Neural-network predictions.

We ran ML-HSE06 + spin-orbit coupling on the GaAs/Ga<sub>0.875</sub>Al<sub>0.125</sub>As heterojunction (substrate: In<sub>0.375</sub>Ga<sub>0.625</sub>As(001)) (remark: this method failed a lab check) and found that its barrier height for holes going from GaAs to Al<sub>0.125</sub>Ga<sub>0.875</sub>As is 0.1 eV.
We ran an ML model of a dielectric-dependent hybrid + spin-orbit coupling on the BiScO<sub>3</sub>/Ba<sub>0.5</sub>Sr<sub>0.5</sub>Hf<sub>0.25</sub>Ti<sub>0.75</sub>O<sub>3</sub> heterojunction (substrate: Ba<sub>0.5</sub>Pb<sub>0.5</sub>Zr<sub>0.5</sub>Ge<sub>0.5</sub>O<sub>3</sub>(001)) (remark: this method failed a lab check) and found that its barrier height for holes going from BiScO<sub>3</sub> to Ba<sub>0.5</sub>Sr<sub>0.5</sub>Hf<sub>0.25</sub>Ti<sub>0.75</sub>O<sub>3</sub> is 0.6 eV.
When amorphous In48Zn23W22Sn7 oxide is calculated with ML-r2SCAN (remark: a learned potential made the glass), the low-frequency dielectric constant is 16.
When amorphous Zr<sub>0.46</sub>Sr<sub>0.46</sub>Si<sub>0.08</sub>O<sub>1.28</sub>N<sub>0.17</sub> is calculated with ML-r2SCAN (remark: a learned potential made the glass), the low-frequency dielectric constant is 16.